# Predictions of a model fitted to DFT for real and hypothetical materials

NaInC2O6 (R-3, #148) by ML-r²SCAN shifted to the HSE06 gap → n (E ∥ c, λ = 589 nm) 1.5
Na3Y2ScSe6 (C2/m) by ML-r²SCAN+rVV10 shifted to the HSE06 gap → n (E ∥ c, λ = 589 nm) 2.4
HfMgSe3 (Cmc21, #36) by ML-r²SCAN+rVV10 shifted to the HSE06 gap → n (E ∥ c, λ = 589 nm) 3.0
MnUB2O6 (R-3, #148) by ML-r²SCAN+U shifted to the HSE06 gap → n (E ∥ c, λ = 589 nm) 1.9
Ga2S3 (P61, #169) by ML-r²SCAN+rVV10 shifted to the HSE06 gap → n (E ∥ c, λ = 589 nm) 2.5
SnGeCO6 (P312) by ML-r²SCAN shifted to the HSE06 gap → n (E ∥ c, λ = 589 nm) 1.9
ZrBiLaO5 (Pbca, #61) by ML-r²SCAN shifted to the HSE06 gap+SOC → n (E ∥ c, λ = 589 nm) 2.3
GdAgSe2 (R-3m) by ML-r²SCAN shifted to the HSE06 gap → n (E ∥ c, λ = 589 nm) 3.0
Fr3KPt2BiSb3 (Pmn21) by ML-r²SCAN shifted to the HSE06 gap+SOC → n (E ∥ c, λ = 589 nm) 3.3
Ca10(PO4)6S (P-3) by ML-r²SCAN shifted to the HSE06 gap → n (E ∥ c, λ = 589 nm) 1.7
Pu7Si2Mo9Pb7O49 (P4/nmm, #129) by ML-r²SCAN+U shifted to the HSE06 gap → n (E ∥ c, λ = 589 nm) 2.4
ZnK2B4N4H20 (P-1, #2) by ML-r²SCAN shifted to the HSE06 gap → n (E ∥ c, λ = 589 nm) 1.6
MnGa2O4 (P21/c) by ML-r²SCAN+U shifted to the HSE06 gap → n (E ∥ c, λ = 589 nm) 1.8
RbTa3O12Se2 (P-3m1, #164) by ML-r²SCAN shifted to the HSE06 gap → n (E ∥ c, λ = 589 nm) 1.9
FeSeO3 (P21212) by ML-r²SCAN shifted to the HSE06 gap → n (E ∥ c, λ = 589 nm) 2.0
NiPSe3 (R-3, #148) by ML-r²SCAN+rVV10 shifted to the HSE06 gap → n (E ∥ c, λ = 589 nm) 2.7
Lu3YC3 (P63/mmc, #194) by ML-r²SCAN shifted to the HSE06 gap → n (E ∥ c, λ = 589 nm) 3.9
CoCaO2 (Cmcm, #63) by ML-r²SCAN shifted to the HSE06 gap → n (E ∥ c, λ = 589 nm) 2.0
Ag2SiSeO2 (Cmc21, #36) by ML-r²SCAN shifted to the HSE06 gap → n (E ∥ c, λ = 589 nm) 2.4
MnMg2AcH8 (P-3m1, #164) by ML-r²SCAN shifted to the HSE06 gap → n (E ∥ c, λ = 589 nm) 2.4
Mg3Rb5Cs3F14 (I4mm, #107) by ML-r²SCAN shifted to the HSE06 gap → n (E ∥ c, λ = 589 nm) 1.5
Ga7Te10 (R32) by ML-r²SCAN+rVV10 shifted to the HSE06 gap → n (E ∥ c, λ = 589 nm) 3.6
NbIn2Zn2N5 (Pna21, #33) by ML-r²SCAN shifted to the HSE06 gap → n (E ∥ c, λ = 589 nm) 2.7
CaEuHf2O6 (Cmmm) by ML-r²SCAN shifted to the HSE06 gap → n (E ∥ c, λ = 589 nm) 2.1